formula	space group	case	theory	remark	result
IrY₃O₆	R3̄, No. 148	interstitial H atom	an ML model of the study of a defect (r2SCAN, against HSE06's band edges)	further charges may be stable	energy of formation of the defect with the Fermi energy at the gap centre, in the growth limit that favours it 1.74 eV
a-SiO₂–B₂O₃–WO₃ (61.9 mol% SiO₂, 29 mol% B₂O₃, 9 mol% WO₃)	-	-	ML-r2SCAN+rVV10	a learned potential made the glass	ρ 2.46 g cm⁻³
ordered Cs₀.₅Na₀.₅H	P6₃/mmc, No. 194	-	ML-DFT-r2SCAN	-	high-frequency dielectric constant ε∞ (r2SCAN) 2.96
P-6m2 WC(10-10) on P41212 SiO2(101)	-	-	ML-r2SCAN+rVV10 with HSE06 band edges	this method failed a lab check	Schottky barrier to the conduction band 3.27 eV
Mg₂PN₃(100) [Cmc2₁]/TiO₂(100) [P4₂/mnm] interface	-	-	ML-r2SCAN+rVV10	this method failed a lab check	ideal work of separation 0.89 J/m^2
interface of InP₀.₈₁₂₅As₀.₁₈₇₅ with ZnTe₀.₆₂₅S₀.₃₇₅, pseudomorphic on InP(001)	-	-	ML-HSE06 + spin-orbit coupling	this method failed a lab check	barrier height for electrons going from InAs₀.₁₈₇₅P₀.₈₁₂₅ to ZnS₀.₃₇₅Te₀.₆₂₅ 0.72 eV
VFe₃Se₄	P4̄3m, No. 215	-	ML-r2SCAN+U+rVV10 and HSE06	-	ε∞ 7.46
Ir₂Co₂CaNa₂O₈	P2₁/m, No. 11	-	ML-DFT-HSE06	-	ε∞ 5.01
Y₂C₃N₆	R3̄c, No. 167	Ti substitutional on Y	ML-DFT-HSE06	further charges may be stable	charge-state transition level (+/0) referenced to the VBM 2.52 eV
Ga0.5Al0.5P/Hg0.5Mg0.5S on GaSb(001)	-	-	ML-HSE06 + spin-orbit coupling	this method failed a lab check	barrier height for electrons going from Ga₀.₅Al₀.₅P to Hg₀.₅Mg₀.₅S -0.29 eV
RuAl(110) in contact with Ga₂O₃(010) (β-gallia structure)	-	-	ML-r2SCAN+rVV10 with HSE06 band edges	-	Schottky barrier to the conduction band 0.81 eV
As₂O₂SeS₂	R3̄m, No. 166	-	ML-r2SCAN+rVV10	-	CBM effective mass 0.46 mₑ
Co₃K₂F₈	C2/m, No. 12	-	ML-r2SCAN+U	-	formation energy from the elements -2.56 eV atom⁻¹
In(110) [I4/mmm]/ErNiSb(110) [F4̄3m] interface	-	-	ML-r2SCAN+rVV10	this method failed a lab check	ideal work of separation 1.63 J/m^2
a-SiO₂-Nb₂O₅ (molar ratio 88.3:11.7)	-	-	ML-r2SCAN with HSE06's shift	a learned potential made the glass; this method failed a lab check	estimated Tauc optical gap 5.00 eV
Ba3Sn3N4	C2	(30-1) surface	ML-DFT-PBEsol	-	work function 2.84 eV
SrFeC₂O₆	P1̄, No. 2	-	ML-r2SCAN+U	-	CBM effective mass 7.0 mₑ
Ga₂Ho₂Ge₃ (101̄) surface	C2/m, No. 12	-	ML-DFT-r2SCAN	-	work function 4.00 eV
C₁₈Li₁₆N₂PtS₂	Cc, No. 9	-	ML-r2SCAN+rVV10	-	CBM effective mass 1.20 mₑ
monolayer ZrS2 on Ta(110)	-	-	ML-r2SCAN+rVV10	-	unrelaxed work of adhesion 3.12 J/m^2
C24H24N4O4Pb	P-1	-	ML-r2SCAN+rVV10	-	hole effective mass 9.2 mₑ
stack of two TaPd₂Te₂ monolayers	-	-	ML-r2SCAN+rVV10	this method failed a lab check	W_sep 0.374 J/m^2
SmCsS₂	P6₃/mmc, No. 194	vacant Sm site, growth conditions giving the lowest defect formation energy	ML-r2SCAN+rVV10 with HSE06 band edges	further charges may be stable	formation energy (EF = Eg/2) 2.97 eV
amorphous Si70Ta20Mg10 oxide	-	-	an ML model of a learned potential	-	ρ 3.30 g cm⁻³
Al₂O₃ covered by crystalline Ti₃ZnN₄, with 7 O/nm² at the interface	-	-	ML-DFT-r2SCAN	a learned potential made the glass; this method failed a lab check	effective work function 5.85 eV
MoHfO₄	C2/m, No. 12	neutral vacant O site, O-rich	ML-DFT-r2SCAN	-	energy of formation 5.37 eV
Ti5GeSi2	I4/mcm	(112) surface	ML-DFT-r2SCAN	-	work function 3.60 eV
interface of Ga₀.₈₁₂₅Al₀.₁₈₇₅N with ZnO, pseudomorphic on GaN(0001)	-	-	ML-HSE06 + spin-orbit coupling	this method failed a lab check	barrier height for electrons going from Al₀.₁₈₇₅Ga₀.₈₁₂₅N to ZnO -0.61 eV
LiUO₂(AsO₄)·4H₂O	P4/n, No. 85	-	ML-r2SCAN+rVV10	-	hole effective mass 15.8 mₑ
ScP	P6₃/mmc, No. 194	-	ML-DFT-PBEsol	-	formation energy from the elements -1.47 eV atom⁻¹
FeBiO₃ (121) surface	Pnma, No. 62	from the bulk band edges	ML-r2SCAN+U	-	valence band maximum below the vacuum level 6.14 eV
Bi2Pt2B	C2/c	-	ML-DFT-r2SCAN	-	shear modulus μ 21.2 GPa